# ML estimates for known or invented materials (not simulated directly)

At the ML-r2SCAN meta-GGA level, AlIn$_{2}$Pt$_{4}$La (R$\bar{3}$m, #166) shows an absorptive part ε$_{2}$ of the complex permittivity for 633 nm light of 17.3.
At the ML-r2SCAN meta-GGA level, Pt$_{12}$TiY$_{3}$ (P4/mmm, #123) shows an absorptive part ε$_{2}$ of the complex permittivity for 633 nm light of 33.3.
According to ML-r2SCAN meta-GGA, InPd$_{8}$Y$_{3}$ (R3m, #160) has an absorptive part ε$_{2}$ of the complex permittivity for 633 nm light of 22.4.
At the ML-r2SCAN meta-GGA level, LaPtIrGa2 (P4/nmm) shows an absorptive part ε$_{2}$ of the complex permittivity for 633 nm light of 18.5.
At the ML-r2SCAN meta-GGA level, Au$_{6}$PdPt (P4/mmm, #123) shows an absorptive part ε$_{2}$ of the complex permittivity for 633 nm light of 14.2.
According to ML-r2SCAN meta-GGA, Au$_{3}$Ag$_{2}$Cu$_{2}$Fe$_{4}$Hf$_{2}$ (F$\bar{4}$3m, #216) has an absorptive part ε$_{2}$ of the complex permittivity for 633 nm light of 18.3.
According to ML-r2SCAN meta-GGA, Pt$_{13}$Cu$_{2}$Ti$_{3}$Sc$_{2}$ (P$\bar{3}$1m, #162) has an absorptive part ε$_{2}$ of the complex permittivity for 633 nm light of 30.8.
According to ML-r2SCAN meta-GGA, RuBi$_{2}$SrS$_{8}$ (Cmmm, #65) has an absorptive part ε$_{2}$ of the complex permittivity for 633 nm light of 7.9.
At the ML-r2SCAN meta-GGA level, InNbCoZr (F$\bar{4}$3m, #216) shows an absorptive part ε$_{2}$ of the complex permittivity for 633 nm light of 24.5.
According to ML-r2SCAN meta-GGA, AlMn$_{2}$Si$_{3}$ (P4mm, #99) has an absorptive part ε$_{2}$ of the complex permittivity for 633 nm light of 11.3.
According to ML-r2SCAN meta-GGA, HfNb$_{2}$Se$_{4}$ (Cmmm, #65) has an absorptive part ε$_{2}$ of the complex permittivity for 633 nm light of 9.1.
At the ML-r2SCAN meta-GGA level, PtNi$_{6}$Ba$_{2}$Si (C2/m, #12) shows an absorptive part ε$_{2}$ of the complex permittivity for 633 nm light of 20.1.
According to ML-r2SCAN meta-GGA, Rh$_{5}$Pd$_{6}$Ga$_{4}$Al$_{15}$ (Pmmn, #59) has an absorptive part ε$_{2}$ of the complex permittivity for 633 nm light of 16.8.
According to ML-r2SCAN meta-GGA, AlIr$_{2}$VLa (I$\bar{4}$m2, #119) has an absorptive part ε$_{2}$ of the complex permittivity for 633 nm light of 20.2.
At the ML-r2SCAN meta-GGA level, Y2RhIrGa2 (P-31m) shows an absorptive part ε$_{2}$ of the complex permittivity for 633 nm light of 16.8.
According to ML-r2SCAN meta-GGA, YAsPtGe2 (I-4m2) has an absorptive part ε$_{2}$ of the complex permittivity for 633 nm light of 21.3.
At the ML-r²SCAN+U+rVV10 level, Ir$_{4}$NiMgO$_{12}$ (Amm2, #38) shows an absorptive part ε$_{2}$ of the complex permittivity for 633 nm light of 6.0.
According to ML-r2SCAN meta-GGA, AlZnMgSc (P4mm, #99) has an absorptive part ε$_{2}$ of the complex permittivity for 633 nm light of 25.1.
According to ML-r²SCAN+U, Cr$_{2}$ZnGeO$_{8}$ (Cmmm, #65) has an absorptive part ε$_{2}$ of the complex permittivity for 633 nm light of 2.1.
At the ML-r2SCAN meta-GGA level, AlMg$_{3}$Ag$_{3}$ (P6$_{3}$/m, #176) shows an absorptive part ε$_{2}$ of the complex permittivity for 633 nm light of 23.4.
At the ML-r2SCAN meta-GGA level, Pt$_{12}$V$_{4}$Li$_{3}$Ag (Pm$\bar{3}$m, #221) shows an absorptive part ε$_{2}$ of the complex permittivity for 633 nm light of 32.5.
According to ML-r2SCAN meta-GGA, SnNb$_{2}$TaC$_{2}$ (P6$_{3}$/mmc, #194) has an absorptive part ε$_{2}$ of the complex permittivity for 633 nm light of 18.7.
According to ML-r2SCAN meta-GGA, IrRu$_{2}$V (P1, #1) has an absorptive part ε$_{2}$ of the complex permittivity for 633 nm light of 50.2.
At the ML-r2SCAN meta-GGA level, CoZn$_{4}$Cr (P4/mmm, #123) shows an absorptive part ε$_{2}$ of the complex permittivity for 633 nm light of 26.2.